# ML estimates for known or invented materials

crystal  space group  system  method  remark  result
amorphous silicon calcium yttrium oxide (Ca/(Si+Ca+Y) = 0.18, Y/(Si+Ca+Y) = 0.15)  -  -  ML-r2SCAN+rVV10  a learned potential made the glass  Young's modulus of elasticity 74 GPa
Ti-Ga-Pt compound Ti₂Ga₂Pt₃  R3̄m, no. 166  neutral platinum-site vacancy (V_{Pt}), platinum chemical potential at its upper limit  ML-r²SCAN  -  energy of formation 2.16 eV
ordered CuN₂Ge₀.₂₅Si₀.₇₅  R3̄m, no. 166  -  ML-r²SCAN  -  plasma frequency ω_p 2.88 eV
aluminum niobium oxide (Al₂Nb₂O₅)  C2/m, no. 12  tin-on-niobium substitution (Sn_{Nb})  an ML model of the study of a defect (r2SCAN, against HSE06's band edges)  further charges may be stable  E_form (mid-gap Fermi level, growth conditions favoring the defect) 2.36 eV
barium strontium germanide (BaSrGe₃)  Cmmm, no. 65  (221) surface plane  ML-r²SCAN  -  surface formation energy 0.52 J m-2
stack of two NbCoTe₄ monolayers  -  -  ML-r2SCAN+rVV10  this method failed a lab check  work of separation W_sep 0.365 J m-2
amorphous Ge9Si10Te81  -  -  ML-r2SCAN+D3  a learned potential made the glass  predicted bandgap without tail states 1.00 eV
strontium cobalt tungstate(111)  Fm3̄m, no. 225  -  ML-r2SCAN+U  -  surface formation energy 1.14 J m-2
Pb5Se4Cl2  C2/m  (010) surface, from the bulk band edges  ML-HSE06  -  ionisation energy 5.05 eV
a-LiSnSrON (51.1 at.% Li, 8.1 at.% Sn, 3.1 at.% Sr, 23.4 at.% O and 14.3 at.% N)  -  -  ML-r2SCAN+rVV10  a learned potential made the glass  Young's modulus of elasticity 75 GPa
calcium bismuth iridium germanide (CaBi₂IrGe₈)  Cmmm, no. 65  -  ML-r²SCAN  -  compression modulus 68 GPa
film of RuGa on GaN(101̄0)  -  -  ML-r²SCAN  -  specific interface energy γ_i 1.66 J m-2
lanthanum heptatantalate  P6̄c2, no. 188  neutral oxygen-site vacancy (V_{O}), oxygen chemical potential at its upper limit  ML-r²SCAN  -  energy of formation 4.86 eV
CuBiH₁₂Au₂  P2₁/c, no. 14  -  ML-r²SCAN  -  m_e* 0.46 m₀
manganese iron oxide (MnFe₄O₈)  I222, no. 23  -  ML-r2SCAN+U and HSE06  -  ion-clamped dielectric constant 5.43
ordered AlSb₀.₆P₀.₄  Pca2₁, no. 29  temperature: 300  ML-r2SCAN+rVV10  -  mean κ_lat at 300 K with no phonon–isotope scattering (r2SCAN phonon BTE) 27.7 W/m·K
Pt alloyed with Mg (T = 550 K)  -  -  ML-r²SCAN  -  free energy of solute segregation to grain boundaries 0.02 eV
Cs7RbRh2O10  P21/m  -  ML-r²SCAN  -  E_form -1.23 eV per atom
film of Mo₂B on InGaP₂(001)  -  -  ML-r²SCAN  -  specific interface energy γ_i 1.02 J m-2
In₀.₈₁₂₅Ga₀.₁₈₇₅As₀.₆₈₇₅P₀.₃₁₂₅/In₀.₂₅Al₀.₇₅As₀.₅Sb₀.₅ interface, strained to In₀.₉₃₇₅Al₀.₀₆₂₅As (001)  -  -  ML-HSE06 with spin–orbit coupling  this method failed a lab check  conduction band offset of In₀.₂₅Al₀.₇₅As₀.₅Sb₀.₅ with respect to In₀.₈₁₂₅Ga₀.₁₈₇₅As₀.₆₈₇₅P₀.₃₁₂₅ 1.06 eV
PtSn4 on diamond(110)  -  -  ML-r2SCAN with HSE06 band edges  this method failed a lab check  φ_Bn 4.19 eV
indium(III) antimonide  F4̄3m, no. 216  oxygen-on-antimony substitution (O_{Sb})  ML-r2SCAN+rVV10 with HSE06 band edges  further charges may be stable  (+/0) defect level above the top of the valence band 0.27 eV
InₓGa₁₋ₓP (x = 0.5)/GaP interface, strained to GaAs₀.₈₁₂₅P₀.₁₈₇₅ (001)  -  -  ML-HSE06 with spin–orbit coupling  this method failed a lab check  valence band offset of In₀.₅Ga₀.₅P with respect to GaP -0.12 eV
Ca24Mg7PdO32  C2/m  -  ML-PBE0  -  predicted band gap E_g 3.80 eV
Fr₂CsInS₂O  P1, no. 1  -  ML-HSE06  -  predicted band gap E_g 3.19 eV
ordered Ba₀.₁₂₅Sr₀.₈₇₅ZnBi₂  Pmc2₁, no. 26  -  ML-r²SCAN  -  compression modulus 37.7 GPa
Li₆SrHf₂Zr₂N₈  R3̄m, no. 166  neutral nitrogen-site vacancy (V_{N}), nitrogen chemical potential at its upper limit  ML-r²SCAN  -  energy of formation 3.90 eV
ZnIn₂Te₃S  P1, no. 1  -  ML-r2SCAN+rVV10  -  hole effective mass 0.48 m₀
TiH₂(101) [I4/mmm] on a CdS(100) [F4̄3m] substrate  -  -  ML-r2SCAN+rVV10 with HSE06 band edges  this method failed a lab check  φ_Bn 0.38 eV
Sr2PtI  P21/m  -  ML-r2SCAN+rVV10  -  predicted band gap E_g 0.00 eV
InGeSe  R3̄m, no. 166  antimony-on-selenium substitution (Sb_{Se})  ML-r2SCAN+rVV10 with HSE06 band edges  further charges may be stable  acceptor ionization energy (0/−) 0.03 eV
InP0.5625Sb0.4375/In0.125Al0.875Sb on In0.5Al0.5As(001)  -  -  ML-HSE06 with spin–orbit coupling  this method failed a lab check  conduction band offset of In₀.₁₂₅Al₀.₈₇₅Sb with respect to InP₀.₅₆₂₅Sb₀.₄₃₇₅ 0.51 eV